# Properties predicted by machine learning for known or invented materials

ML-r2SCAN+rVV10 run on hexagonal Cr2AlC(10-10)/orthorhombic LaInO3(110) interface (remark: this method failed a lab check) finished: W_sep = 1.6 J m⁻²
ML-HSE06 + spin-orbit coupling run on Mg0.125Zn0.875Se/Ge interface, coherently strained to (001)-oriented InP (remark: this method failed a lab check) finished: VBO (Zn0.875Mg0.125Se − Ge) = -1.5 eV
ML-r2SCAN+rVV10 run on 1L-MoSi2N4 in contact with TiN(100) finished: unrelaxed interfacial cleavage energy = 0.5 J m⁻²
ML-r2SCAN run on TiPt8 on diamond(111) finished: specific interfacial energy = 3.4 J m⁻²
an ML model of a dielectric-dependent hybrid + spin-orbit coupling run on β-Al0.5In0.25Ga1.25O3/β-Ga1.5Al0.5O3 interface, coherently strained to (−201)-oriented β-Al1.5In0.5O3 (remark: this method failed a lab check) finished: VBO (β-Al0.5In0.25Ga1.25O3 − β-Al0.5Ga1.5O3) = 0.2 eV
ML-r2SCAN+rVV10 run on amorphous 53ZrO2·24.3SiO2·10.5Ta2O5·12.2SrO (remark: a learned potential made the glass) finished: density = 5.2 g/cm3
ML-r2SCAN run on SrLa9B6Pt2Au2 in P4/mmm finished: ħω_p = 2.6 eV
ML-r2SCAN run on Ba5Ag6Ca in Immm finished: estimated electronic band gap = 0.0 eV
ML-r2SCAN+rVV10 run on amorphous Sn51P26In12Hf11 oxide (remark: a learned potential made the glass) finished: E_form = -2.2 eV/atom
ML-r2SCAN with HSE06 band edges run on interface between Co2B and 3C-SiC(100) (remark: this method failed a lab check) finished: n-type barrier height = 0.5 eV
ML-r2SCAN run on Nb2AlC on GaAs(110) finished: specific interfacial energy = 0.5 J m⁻²
ML-r2SCAN run on Gd3NiGaO7 in P63 (remark: without LO-TO splitting) finished: maximum zone-center phonon frequency (no LO-TO splitting) = 703 cm^-1